Estimated by a model fitted to DFT

θ-Al2O3, C_O-Nb_Al complex | estimated HSE06 | binding energy (positive if they attract) (between neutral defects): 3.09 eV
α-quartz SiO2, nearest-neighbor pair of phosphorus in place of one silicon atom and sodium in place of one silicon atom | estimated HSE06 | binding energy evaluated at the conduction band's bottom: -0.26 eV
monoclinic ZrO2 (P21/c), fluorine interstitial paired with interstitial oxygen | ML-predicted HSE06 | binding energy of the neutral pair: 0.46 eV
zinc-blende GaAs, nearest-neighbor pair of an extra, interstitial F atom and a Zn atom occupying a Ga site | surrogate HSE06 | binding energy (positive if they attract) (between neutral defects): 0.77 eV
cuprite Cu2O, Mg in place of one Cu atom next to W at a Cu site | ML-HSE06 | complex binding energy for total charge +1: 0.29 eV
monoclinic HfO2, P on Hf's site next to Y on Hf's site | estimated HSE06 | binding energy (positive if they attract) (Fermi level at mid-gap): 0.61 eV
cubic CdTe, As-on-Te substitution paired with the Sb_Cd substitutional defect at nearest-neighbour distance | surrogate HSE06 | binding energy with the Fermi level at mid-gap: 0.65 eV
hexagonal GaN, complex of a magnesium atom occupying a gallium site and a vacant nitrogen site | ML-estimated HSE06 | binding energy (positive if they attract) (Fermi level at the valence band's top): 1.5 eV
α-quartz GeO2 (P3121), tin on the germanium site next to a vacancy on the oxygen site | estimated HSE06 | energy released by the reaction Sn_Ge(0) + v_O(+2) → Sn_Ge–v_O(+2): 0.28 eV
diamond (C), first-neighbour pair formed by one In atom in place of a host C atom and Ga occupying one C site | surrogate HSE06 | energy released by the reaction Ga_C(-1) + In_C(0) → Ga_C–In_C(-1): 0.66 eV
CaF2 (Fm-3m), Si_F-Y_Ca complex | estimated HSE06 | binding energy (positive if they attract) (Fermi level at the conduction band's bottom): 0.66 eV
litharge-type SnO, Ge on Sn's site next to interstitial C | surrogate HSE06 | binding energy (attraction positive) for Ge_Sn(0) + C_i(+2) → Ge_Sn–C_i(+2): 0.47 eV